Properties predicted by machine learning for possibly hypothetical materials (not simulated directly).

Task: estimate the ML-r²SCAN+rVV10 result for the Ag3CuBr4 (110) surface [No. 31].
Answer: ionization energy 5.71 eV

Q: What does ML-HSE06+SOC give for the junction between Hg0.5625Zn0.4375S and InAs, strained to ZnSe (001) (remark: this method failed a lab check)?
A: The electron barrier from the first layer into the second is 0.15 eV.

Q: What does ML-r²SCAN give for Sc4PdZn3 [No. 229]?
A: The predicted band gap is 0.00 eV.

Task: estimate the ML-r²SCAN result for Mn(TeO3)2 [No. 4] (remark: without LO-TO splitting).
Answer: top optical phonon 770 cm-1

Task: estimate the ML-r²SCAN result for amorphous Sr21Bi10Se69 (remark: a learned potential made the glass).
Answer: static dielectric constant 17.1

Task: estimate the ML model of a dielectric-dependent hybrid+SOC result for the junction between Sr0.5Pb0.5ZrO3 and LaSc0.75Lu0.25O3, strained to NdGaO3 (001) (remark: this method failed a lab check).
Answer: hole barrier from the first layer into the second 0.66 eV

Task: estimate the ML-r²SCAN result for Ba3Zr2VO9 [No. 12] (at 300 K).
Answer: isotopically pure lattice thermal conductivity 4.9 W/(m K)

Q: What does ML-r²SCAN give for a neutral Ca vacancy in Ni2Ca8Au [C2/m] (Ca-rich)?
A: The defect formation energy is 1.02 eV.

Task: estimate the ML-HSE result for Lu3AlC3 [No. 161].
Answer: predicted band gap 0.99 eV

Q: What does ML-r²SCAN+rVV10 give for bilayer MnSe2 (remark: this method failed a lab check)?
A: The work of separation is 0.316 J/m².

Q: What does ML-r²SCAN give for Zn3Cr [No. 225]?
A: The shear modulus is 38.8 GPa.

Q: What does an ML model of an optimally tuned hybrid with spin-orbit coupling give for Sr3UH3Se5I3Cl2 [No. 4]?
A: The predicted band gap is 3.13 eV.

Task: estimate the ML-r²SCAN+rVV10 with HSE06 band edges result for zinc-blende AlSb(110) grown on orthorhombic Sb2S3(100).
Answer: valence offset (film less substrate) 1.06 eV

Task: estimate the ML-r²SCAN result for potassium iodate [No. 1] (remark: without LO-TO splitting).
Answer: top optical phonon 808 cm-1

Task: estimate the ML-r²SCAN result for Rb6MgCl8 [Fm-3m].
Answer: shear modulus 8.0 GPa

Q: What does ML-r²SCAN+U give for MgCoMn3O8 [Cm]?
A: The mean electron mass is 1.64 m_e.

Q: What does ML-r²SCAN+rVV10 give for a-Si0.58B0.34C0.08:H (50 at.% H, mass density 1.872 g cm⁻³) (remark: a learned potential made the glass)?
A: The formation energy is 0.11 eV/atom.

Q: What does ML-r²SCAN+U give for Ni3Mn2GeO8 [R3m]?
A: The predicted band gap is 0.38 eV.

Q: What does ML-GGA-PBEsol give for Mg2Ti3VN6 [No. 164]?
A: The predicted band gap is 0.00 eV.

Q: What does ML-HSE06+SOC give for the junction between Al0.0625Ga0.9375Sb and AlAs0.5625P0.4375, strained to Al0.8125Ga0.1875P (001) (remark: this method failed a lab check)?
A: The hole barrier from the first layer into the second is 1.98 eV.

Q: What does ML-r²SCAN with HSE06 band edges give for GaAs(001) covered by VPt2 (remark: this method failed a lab check)?
A: The electron barrier is 0.67 eV.

Q: What does ML-r²SCAN give for Sc3Al10Cu12Ir5 [I-4m2]?
A: The predicted band gap is 0.00 eV.

Task: estimate the ML-r²SCAN result for the (11-20) surface of Ti7MoN8 [R3m].
Answer: work function 3.50 eV

Task: estimate the ML-r²SCAN result for NaBa3NbO6 [No. 26].
Answer: predicted band gap 3.58 eV

Task: estimate the ML-r²SCAN result for BAs(001) covered by Zr2Ga.
Answer: interface energy 0.16 J/m²

Q: What does ML-r²SCAN+rVV10 give for a-Si0.574B0.118N0.309:H (32 at.% H, mass density 2.419 g cm⁻³) (remark: a learned potential made the glass)?
A: The Young's modulus is 131 GPa.

Task: estimate the ML-r²SCAN result for KRb3Ta2O6F2 [Fdd2].
Answer: predicted band gap 3.91 eV

Task: estimate the ML-r²SCAN+rVV10 result for sodium orthotantalate [No. 13].
Answer: hole mass 7.2 m_e

Q: What does ML-r²SCAN give for Fr3Ta(O2)4 [No. 215] (remark: without LO-TO splitting)?
A: The top optical phonon is 958 cm-1.

Q: What does ML-r²SCAN give for the amorphous SiO2/HfO2 interface modified by an oxide layer of 75 at.% Ga and 25 at.% Ca on a cation basis (remark: a learned potential made the glass; this method failed a lab check; the HfO2 is largely crystalline)?
A: The threshold shift is -0.215 V.

Task: estimate the ML-r²SCAN result for the (130) surface of SrLaAgSe2S [Cmcm] (from the bulk band edges).
Answer: ionization energy 4.69 eV

Q: What does ML-r²SCAN+rVV10 with HSE06 band edges give for Im-3m Fe(100) on Fm-3m Mg2Sn(110) (remark: this method failed a lab check)?
A: The electron barrier is 0.09 eV.